ML-r2SCAN meta-GGA predicts that ScMnSi (P4/nmm) has a shear modulus G of 68 GPa.
ML-r2SCAN meta-GGA predicts that Ti3Zn3O8 (P212121) has a shear modulus G of 61 GPa.
ML-r2SCAN+rVV10 predicts that Zr4O3S5 (R3m) has a shear modulus G of 35.9 GPa.
ML-r2SCAN+rVV10 gives Mo3N4 (P-43m) a shear modulus G of 143 GPa.
ML-r2SCAN meta-GGA predicts that Y6SnAs3Te2 (C2/m) has a shear modulus G of 46.1 GPa.
ML-r2SCAN meta-GGA gives LaY3O6 (C2/m) a shear modulus G of 56 GPa.
ML-r2SCAN meta-GGA predicts that CrSb4Mo4Pd7Ru2 (P4/mmm) has a shear modulus G of 58 GPa.
ML-r2SCAN meta-GGA predicts that Sc2Ti11SiB10 (P6/mmm) has a shear modulus G of 128 GPa.
ML-r2SCAN+rVV10 gives CaGe (Cmcm) a shear modulus G of 39.5 GPa.
ML-r2SCAN+rVV10 predicts that Sm2MgSe4 (P3m1) has a shear modulus G of 17.7 GPa.
ML-r2SCAN meta-GGA predicts that Zr6Au5Al (Immm) has a shear modulus G of 35.7 GPa.
ML-r2SCAN meta-GGA predicts that Co3Zn23 (P-6) has a shear modulus G of 48.7 GPa.